Estimates for ideal, clean interfaces

When a CsCl-type NdCd(100)/mullite-type Bi2Al4O9(010) junction is calculated with ML-r²SCAN+rVV10 (remark: this method failed a lab check: work of separation), the work of separation W_sep is 2.5 J m-2. When a bcc Nb(110)/cubic InAs(100) junction is calculated with ML-r²SCAN+rVV10 (remark: this method failed a lab check: work of separation), the work of separation W_sep is 2.8 J m-2. When a tetragonal TiAl3(001)/orthorhombic Ca2Ga2O5(110) junction is calculated with ML-r²SCAN+rVV10 (remark: this method failed a lab check: work of separation), the work of separation W_sep is 1.5 J m-2. We ran ML-r²SCAN+rVV10 on a fcc Ni(110)/anti-ThCr2Si2-type Gd2BiO2(101) junction and found that its work of separation W_sep is 2.2 J m-2. We ran ML-r²SCAN+rVV10 on a 1T-PtTe2(0001)/cubic ScAl3(111) junction and found that its work of separation W_sep is 1 J m-2. We ran ML-r²SCAN+rVV10 on a trigonal Sc2C(01-11)/pyrite-type RuTe2(100) junction (remark: this method failed a lab check: work of separation) and found that its work of separation W_sep is 1.8 J m-2. We ran ML-r²SCAN+rVV10 on an antifluorite Ir2P(110)/orthorhombic SrNbO3(010) junction and found that its work of separation W_sep is 2.4 J m-2. When P4/mbm Mo3B2(100) on I-42d CuGaTe2(110) is calculated with ML-r²SCAN+rVV10 (remark: this method failed a lab check: work of separation), the work of separation W_sep is 2.5 J m-2. We ran ML-r²SCAN+rVV10 on a hexagonal Nb3Se4(10-10)/orthorhombic Sr2SnS4(100) junction (remark: this method failed a lab check: work of separation) and found that its work of separation W_sep is 1.3 J m-2. When an AlB2-type YSi2(10-11)/bcc Li(110) junction is calculated with ML-r²SCAN+rVV10, the work of separation W_sep is 1.5 J m-2. We ran ML-r²SCAN+rVV10 on a cubic Pd3Sn(111)/cubic CaSe(100) junction (remark: this method failed a lab check: work of separation) and found that its work of separation W_sep is 1 J m-2. We ran ML-r²SCAN+rVV10 on Al(111) on Mo-ended Mo3Si(001) (A15 structure) (remark: this method has passed no lab check, and failed one on pairs that react) and found that its work of separation W_sep is 3.4 J m-2.